# ML estimates for possibly hypothetical materials

| compound | space group | system | functional | swap energy ΔE_swap for two nearby atoms [eV] |
|---|---|---|---|---|
| GeCu | P6_3/mmc | one copper and one germanium atom with their lattice sites swapped, charge: 0 | ML-r2SCAN | 1.09 |